Rough figures, taken from calculations and perturbed at random

## orthorhombic hafnium dioxide [Pca2_1, #29], carbon–carbon complex (C_O–C_O)
approximate hybrid DFT (HSE06) results
remark: a level of C_O–C_O may be missing
binding energy (positive if they attract) (C_O(-1) + C_O(0) → C_O–C_O(-1)): 4.48 eV

## 4H-carborundum, germanium–vacancy complex (Ge_Si–Va_C)
approximate hybrid DFT (HSE06) results
transition level above valence band (0/-1): 3.03 eV

## diamond cubic elemental silicon, germanium–tin complex (Ge_Si–Sn_Si)
approximate hybrid DFT (HSE06) results
binding energy (positive if they attract) (Ge_Si(0) + Sn_Si(0) → Ge_Si–Sn_Si(0)): 0.31 eV